According to ML-r2SCAN meta-GGA, Pb₂LiF₅ [C2/m] has a static dielectric constant κ of 26.2.
At the ML-r2SCAN meta-GGA level, Tb₄Te₃SCl₄ [R3̄m] shows a static dielectric constant κ of 12.9.
At the ML-r2SCAN+U and HSE06 level, Nd₄Si₂PO₈Cl [P2₁/m] shows a static dielectric constant κ of 16.5.
According to ML-HSE06 hybrid DFT, Lu2O2Te [I4/mmm] has a static dielectric constant κ of 25.3.
At the ML-r2SCAN and HSE06 level, VSbO2F6 [P-1] shows a static dielectric constant κ of 5.26.
According to ML-HSE06 hybrid DFT, MnLiGe₂O₆ [C2/c] has a static dielectric constant κ of 9.8.
At the ML-r2SCAN and r2SCAN+rVV10 level, ordered Ba₀.₅Ca₀.₅Te [R3̄m] shows a static dielectric constant κ of 11.6.
According to ML-r2SCAN meta-GGA, HfAl₂ZnN₄ [Pc] has a static dielectric constant κ of 10.5.
According to ML-r2SCAN meta-GGA, barium metavanadate [Amm2] has a static dielectric constant κ of 18.5.
According to ML-r2SCAN and r2SCAN+rVV10, RbCdAuO2 [P4mm] has a static dielectric constant κ of 8.0.
At the ML-r2SCAN and HSE06 level, CaN [C2/m] shows a static dielectric constant κ of 12.6.
According to ML-r2SCANh, K3Na3(BO3)2 [R-3c] has a static dielectric constant κ of 6.8.
According to ML-r2SCAN+U+rVV10 and PBEsol+U, SnBa₂S₄ [Pna2₁] has a static dielectric constant κ of 13.4.
At the ML-r2SCAN meta-GGA level, C₁₃H₁₀N₂O₄ [P1̄] shows a static dielectric constant κ of 4.39.
According to ML-r2SCAN meta-GGA, CuCdLuLiF₉ [P1̄] has a static dielectric constant κ of 8.6.
According to ML-r2SCAN+U and HSE06, MoCoF₆ [R3̄] has a static dielectric constant κ of 5.66.
According to ML-r2SCAN and HSE06, BaK2RuF8 [C2/c] has a static dielectric constant κ of 7.1.
At the ML-r2SCANh level, AlGa₂ScO₆ [C2/c] shows a static dielectric constant κ of 11.2.
According to ML-r2SCAN+U and HSE06, C4H6Mn2O6 [P21/c] has a static dielectric constant κ of 5.77.
According to ML-r2SCAN+U and PBEsol+U, SnMnO₄ [Cmmm] has a static dielectric constant κ of 17.4.
According to ML-r2SCAN+U and HSE06, CoHC5S4 [C2/m] has a static dielectric constant κ of 6.00.
At the ML-r2SCAN meta-GGA level, Ba2Gd3Bi5Pd2O18 [P-1] shows a static dielectric constant κ of 27.1.
At the ML-r2SCAN meta-GGA level, TiAlLiGeO₆ [Cm] shows a static dielectric constant κ of 17.6.
According to ML-r2SCAN and r2SCAN+rVV10, ordered Mg₀.₂Hg₀.₈S [I4̄m2] has a static dielectric constant κ of 17.8.
According to ML-r2SCAN and HSE06, GaAlLi₃Na₃N₄ [Ibam] has a static dielectric constant κ of 11.9.
According to ML-r2SCAN meta-GGA, AgZnNaRaSe₂F₂ [P1̄] has a static dielectric constant κ of 12.4.
According to ML-r2SCAN+U, with HSE06's ε∞, FeBiSrO₄ [P2₁/m] has a static dielectric constant κ of 11.4.
At the ML-r2SCAN and r2SCAN+rVV10 level, PbHgZn₃S₉ [Fmm2] shows a static dielectric constant κ of 17.6.
At the ML-HSE06 hybrid DFT level, ZrCdTeO₆ [P312] shows a static dielectric constant κ of 14.5.
According to ML-r2SCAN and r2SCAN+rVV10, Cd9Hg3Bi8P16 [P212121] has a static dielectric constant κ of 23.1.
At the ML-r2SCAN meta-GGA level, CdMgGe2P4 [I-4] shows a static dielectric constant κ of 11.8.
At the ML-r2SCANh level, double perovskite strontium nickel tungstate [I4/m] shows a static dielectric constant κ of 18.8.